Estimated by a model fitted to DFT

Formula & Method & Remark & Result \\
\hline
Fm-3m Co2MnAl(111) on I4/mcm TlInSe2(100) & ML-estimated r²SCAN+rVV10 & this method failed a lab check: work of separation & work per unit area to separate the interface into two free surfaces 1.81 J/m^2 \\
Tl(0001) on Si3N4(10−10) (α-silicon nitride structure) & ML-estimated r²SCAN+rVV10 & this method failed its lab check & reversible work per unit area to separate the interface into two free surfaces 1.08 J/m^2 \\